1. P-6m2 NbN(10-10) on Fm-3m CrN(100): ML-r2SCAN+rVV10 with HSE06 band edges (remark: this method failed a lab check) electron injection barrier 0.75 eV
2. cubic Ir(100) on cubic RuS$_2$(100): ML-r2SCAN+rVV10 with HSE06 band edges (remark: this method failed a lab check) electron injection barrier 0.25 eV
3. Fm-3m YSb(100) on Fm-3m ThO2(111): ML-r2SCAN+rVV10 with HSE06 band edges (remark: this method failed a lab check) electron injection barrier 2.07 eV
4. cubic FeNi$_3$(100) on cubic GaP(111)B: ML-r2SCAN+rVV10 with HSE06 band edges (remark: this method failed a lab check) electron injection barrier 1.48 eV
5. cubic NbIr$_3$(111) on Be$_2$PN$_3$(100) [Cmc2$_1$]: ML-r2SCAN+rVV10 with HSE06 band edges (remark: this method failed a lab check) electron injection barrier 3.59 eV
6. cubic RuAl(100) on cubic BaS(100): ML-r2SCAN+rVV10 with HSE06 band edges (remark: this method failed a lab check) electron injection barrier 0.52 eV
7. tetragonal Mo$_3$B$_2$(201) on rhombohedral ZnPtF$_6$(01$\bar{1}$2): ML-r2SCAN+rVV10 with HSE06 band edges (remark: this method failed a lab check) electron injection barrier 1.20 eV
8. orthorhombic CoGe$_2$(110) on tetragonal InGaP$_2$(100) [zincblende (110)]: ML-r2SCAN+rVV10 with HSE06 band edges (remark: this method failed a lab check) electron injection barrier 0.90 eV
9. Fm-3m DyH2(111) on F-43m CdSe(110): ML-r2SCAN+rVV10 with HSE06 band edges (remark: this method failed a lab check; 4f levels left out) electron injection barrier -0.35 eV
10. cubic TbMg(110) on monoclinic LaTaO$_4$(001): ML-r2SCAN+rVV10 with HSE06 band edges (remark: this method failed a lab check; 4f levels left out) electron injection barrier 0.55 eV
11. cubic HoS(100) on cubic Ge(110): ML-r2SCAN+rVV10 with HSE06 band edges (remark: this method failed a lab check; 4f levels left out) electron injection barrier 1.01 eV
12. Im-3m Fe(110) on Pmc21 AlGaN2(100) [wurtzite (11-20)]: ML-r2SCAN+rVV10 with HSE06 band edges (remark: this method failed a lab check) electron injection barrier 1.79 eV
13. Pm-3m TbHg(110) on Pnna BiTaO4(010): ML-r2SCAN+rVV10 with HSE06 band edges (remark: this method failed a lab check; 4f levels left out) electron injection barrier 0.66 eV
14. tetragonal Co$_2$B(101) on hexagonal AlN(10$\bar{1}$0): ML-r2SCAN+rVV10 with HSE06 band edges (remark: this method failed a lab check) electron injection barrier 2.94 eV
15. P-3m1 Sb2Te(0001) on P-3m1 HfS2(0001): ML-r2SCAN+rVV10 with HSE06 band edges (remark: this method failed a lab check) electron injection barrier 0.23 eV
16. tetragonal CuAl$_2$(110) on monoclinic Gd$_3$BiO$_3$(100): ML-r2SCAN+rVV10 with HSE06 band edges (remark: this method failed a lab check; 4f levels left out) electron injection barrier 0.88 eV
17. Fm-3m ScSb(100) on Pnma SrHfO3(001), fit 2: ML-r2SCAN+rVV10 with HSE06 band edges (remark: this method failed a lab check) electron injection barrier 1.50 eV
18. Pnma PtSi(101) on P4/nmm SrHBr(001): ML-r2SCAN+rVV10 with HSE06 band edges (remark: this method failed a lab check) electron injection barrier 2.40 eV
19. cubic FeCo(110) on orthorhombic Zn$_2$SnO$_4$(010) [spinel (110)]: ML-r2SCAN+rVV10 with HSE06 band edges (remark: this method failed a lab check) electron injection barrier 0.24 eV
20. tetragonal Nb$_5$Se$_4$(110) on tetragonal SrO$_2$(001): ML-r2SCAN+rVV10 with HSE06 band edges (remark: this method failed a lab check) electron injection barrier 2.82 eV
21. cubic ScRh$_3$(100) on cubic MgO(100), fit 2: ML-r2SCAN+rVV10 with HSE06 band edges (remark: this method failed a lab check) electron injection barrier 3.42 eV
22. hexagonal Mg(10$\bar{1}$0) on tetragonal Sr$_4$P$_2$O(001): ML-r2SCAN+rVV10 with HSE06 band edges (remark: this method failed a lab check) electron injection barrier 0.26 eV
23. orthorhombic Ag$_3$Sn(100) on trigonal Tm$_2$O$_2$S(0001): ML-r2SCAN+rVV10 with HSE06 band edges (remark: this method failed a lab check; 4f levels left out) electron injection barrier 1.93 eV
24. cubic TmAu(110) on tetragonal CdSnAs$_2$(110): ML-r2SCAN+rVV10 with HSE06 band edges (remark: this method failed a lab check; 4f levels left out) electron injection barrier -0.44 eV
25. cubic HoTl(100) on tetragonal Ba$_2$PbO$_4$(001): ML-r2SCAN+rVV10 with HSE06 band edges (remark: this method failed a lab check; 4f levels left out) electron injection barrier -0.30 eV
26. W(100) [Pm$\bar{3}$n] on cubic CaS(100): ML-r2SCAN+rVV10 with HSE06 band edges (remark: this method failed a lab check) electron injection barrier 0.61 eV
27. Fm-3m Au(111) on Pnma TcP3(100): ML-r2SCAN+rVV10 with HSE06 band edges (remark: this method failed a lab check) electron injection barrier 0.32 eV
28. Pm-3m Ti3AlN(111) on Fm-3m Xe(100): ML-r2SCAN+rVV10 with HSE06 band edges (remark: this method failed a lab check) electron injection barrier 2.86 eV
29. P63/mmc Ho(10-10) on R-3 BiI3(0001): ML-r2SCAN+rVV10 with HSE06 band edges (remark: this method failed a lab check; 4f levels left out) electron injection barrier 0.21 eV
30. cubic Mo(110) on cubic GaN(100): ML-r2SCAN+rVV10 with HSE06 band edges (remark: this method failed a lab check) electron injection barrier 0.98 eV
31. cubic Nb(100) on cubic Li$_2$Te(110): ML-r2SCAN+rVV10 with HSE06 band edges (remark: this method failed a lab check) electron injection barrier 0.76 eV
32. hexagonal Hf$_2$S(0001) on orthorhombic La$_3$TaO$_7$(100): ML-r2SCAN+rVV10 with HSE06 band edges (remark: this method failed a lab check) electron injection barrier 1.11 eV